Approximate values: calculated results with some random noise added.

The table lists the approximate r2SCAN migration energy (E_m) for three-dimensional transport for Ga migration by the vacancy mechanism in Co (P63/mmc, hcp, on Co's site, paired with a vacancy of Co) as about 0.70 eV.
Going by approximate HSE06 (VASP, unrelaxed), the change in n-type Schottky barrier height for an amorphous Ti0.62Si0.38 contact on Si (sample 1) with C in place of the Si atom at site 7 in the film (adjacent to 7 Ti and 2 Si) should be -0.09 eV.
The approximate r2SCAN number for the unrelaxed W_ad of crystalline Pb/a-HfO2 (remark: a learned potential made the glass) is 0.03 J/m2.
System: Si replacing Al, Ga or In at the interface of In0.5Al0.5As grown on (001) In0.5Ga0.5As (0.72 x 10^14 cm^-2); functional: approximate r2SCAN; segregation energy from bulk In0.5Al0.5As: about -0.25 eV.
In the case of an amorphous Ti0.50Si0.50 contact on Si (sample 3) with C in place of the Si atom at site 3 in the film (adjacent to 5 Ti and 2 Si), the E_seg relative to the bulk from approximate r²SCAN (VASP, relaxed) is about -1.4 eV.
Going by approximate r²SCAN+rVV10 with HSE06 band edges, the valence band lineup (bottom layer measured from the top layer) for a GeS/HfS2 heterobilayer (remark: this method failed a lab check: barrier for holes) should be -1.25 eV.
The approximate r²SCAN+rVV10 with HSE06 band edges conduction band lineup (top layer measured from the bottom layer) for a ZrSeS/WS2 heterobilayer is about -1.20 eV.
